Machine-learning estimates, not calculations

{"compound": "Im-3m Mo(111) on Pnma Ni2Ge(101)", "method": "ML-predicted r²SCAN+rVV10", "work of separation [J/m²]": 4.31}
{"compound": "Pm-3m LaCd (100)/C2/m Gd3BiO3 (100) stack", "method": "ML-predicted r²SCAN+rVV10", "remark": "this method failed a lab check: work of separation", "work of separation [J/m²]": 2.04}
{"compound": "P3221 SiO2 (01-11)/Fm-3m Rb2O (110) stack", "method": "ML-predicted r²SCAN+rVV10", "work of separation [J/m²]": 2.58}
{"compound": "Pbcn W2C (010)/Pm-3m PrHg (111) stack", "method": "ML-predicted r²SCAN+rVV10", "work of separation [J/m²]": 3.29}
{"compound": "Pnma Pt2Ge3(100) on I-42d MgGeP2(110)", "method": "ML-predicted r²SCAN+rVV10", "remark": "this method failed a lab check: work of separation", "work of separation [J/m²]": 1.69}
{"compound": "R-3m Ba3As2O8 (0001)/P4/nmm PbClF (001) stack", "method": "ML-predicted r²SCAN+rVV10", "work of separation [J/m²]": 0.27}
{"compound": "Pm-3m YZn (100)/Pnma Ru2Si (010) stack", "method": "ML-predicted r²SCAN+rVV10", "work of separation [J/m²]": 3.57}
{"compound": "Pm-3m MgPd (110)/Cmcm Hf3AlN (001) stack", "method": "ML-predicted r²SCAN+rVV10", "work of separation [J/m²]": 2.63}